Estimated by a model fitted to DFT

Crystal  Method  Remark  Work of separation [J/m²]
Mo<sub>2</sub>N(100) covered by Ca(111)  ML-r2SCAN+rVV10  this method has passed no lab check, and failed one on pairs that react  2.05
Fm-3m TaN(100)/Pm-3m NbIr<sub>3</sub>(110)  ML-r2SCAN+rVV10  -  4.18
K2PtCl6(110) [Fm-3m] grown on LiZnN(110) [F-43m]  ML-r2SCAN+rVV10  -  0.69
BaF<sub>2</sub>(111) covered by CuZn(110)  ML-r2SCAN+rVV10  this method failed a lab check: a work of adhesion's change between two substrates  0.43
Pnma Pt<sub>2</sub>Ge<sub>3</sub>(100)/P6<sub>3</sub>/mmc TlInS<sub>2</sub>(0001)  ML-r2SCAN+rVV10  this method failed a lab check: work of separation  0.69
P6<sub>3</sub>/mmc Tm(0001)/Pm-3m CsBr(100)  ML-r2SCAN+rVV10  this method failed a lab check: work of separation  0.59
I4/mcm Zr<sub>2</sub>Si(101)/P6<sub>3</sub>/mmc Re(10-11)  ML-r2SCAN+rVV10  -  5.18
I-43d Y<sub>2</sub>C<sub>3</sub>(110)/Pm-3m CoGa(110)  ML-r2SCAN+rVV10  -  2.61
P2<sub>1</sub>/c MoO<sub>2</sub>(10-1)/P6<sub>3</sub>/mmc Zr(0001)  ML-r2SCAN+rVV10  -  3.86
P4/mmm PdHg(110)/Cmce Ga(111)  ML-r2SCAN+rVV10  -  2.01
I-42m NiSi<sub>3</sub>P<sub>4</sub>(100)/I-42m Zr<sub>3</sub>GeO<sub>8</sub>(001)  ML-r2SCAN+rVV10  -  0.98
Fm-3m ZrN(100)/P-42<sub>1</sub>m BaS<sub>3</sub>(001)  ML-r2SCAN+rVV10  this method failed a lab check: work of separation  1.39
R-3m Sr<sub>3</sub>V<sub>2</sub>O<sub>8</sub>(01-12)/P-4m2 Si<sub>3</sub>Ge(112) [diamond structure (110)]  ML-r2SCAN+rVV10  -  1.4
P4/nmm PaAs2(001) on Pnma BaCu2S2(100)  ML-r2SCAN+rVV10  this method failed a lab check: work of separation  1.55
P41212 Ti5Si4(101) on P4/nmm TaMoN(001)  ML-r2SCAN+rVV10  -  2.3
Im-3m W(110) on Pm-3m NbO(110)  ML-r2SCAN+rVV10  -  2.45
R-3m LiPb(01-12)/Pm-3m HoMg(110)  ML-r2SCAN+rVV10  -  1.41
I4/mmm Pt<sub>2</sub>Si(100)/Pm-3m YbIn(100)  ML-r2SCAN+rVV10  -  3.07
P63/mmc Ti(0001) on P63/mcm Sc5Ge3(0001)  ML-r2SCAN+rVV10  -  3.33
I4/mmm Gd2BiO2(103) on R-3 Ba2BiSbO6(11-20)  ML-r2SCAN+rVV10  this method failed a lab check: work of separation  1.33
Pm-3m ScPt<sub>3</sub>(100)/P4<sub>1</sub>2<sub>1</sub>2 MgAs<sub>4</sub>(100)  ML-r2SCAN+rVV10  this method failed a lab check: work of separation  2.15
P6<sub>3</sub>/m Nb<sub>3</sub>Se<sub>4</sub>(10-10)/P-3m1 La<sub>2</sub>O<sub>2</sub>S(0001)  ML-r2SCAN+rVV10  this method failed a lab check: work of separation  1.06
Fm-3m ZrO<sub>2</sub>(111)/I4/mmm Ba<sub>3</sub>In<sub>2</sub>O<sub>6</sub>(001)  ML-r2SCAN+rVV10  -  0.9
Pnma Ir2Si(001) on F-43m CuCl(100)  ML-r2SCAN+rVV10  this method failed a lab check: work of separation  1.35
P4/nmm LaSF(001)/Pmc2<sub>1</sub> InGaN<sub>2</sub>(100) [wurtzite (11-20)]  ML-r2SCAN+rVV10  -  1.91
Fm-3m Al(100)/Pnnm In<sub>4</sub>Se<sub>3</sub>(100)  ML-r2SCAN+rVV10  this method failed a lab check: work of separation  0.93
P21/c LaTaO4(001) on R3c ZnSnO3(11-20)  ML-r2SCAN+rVV10  -  1.77
P2<sub>1</sub>/c Pd<sub>7</sub>Se<sub>2</sub>(10-1)/I4/mcm Hf<sub>2</sub>Si(101)  ML-r2SCAN+rVV10  -  4.35
Fm-3m NbN(100)/P6<sub>3</sub>mc InN(10-10)  ML-r2SCAN+rVV10  this method failed a lab check: work of separation  1.82
Pm-3m TbZn(100)/Fd-3m LiZn(111)  ML-r2SCAN+rVV10  -  1.81
Fm-3m ScSe(100)/P6/mmm TaB<sub>2</sub>(10-12)  ML-r2SCAN+rVV10  -  2.07
P6<sub>3</sub>/mmc V<sub>2</sub>GaC(10-10)/P6<sub>3</sub>/mmc Hf(10-11)  ML-r2SCAN+rVV10  -  3.27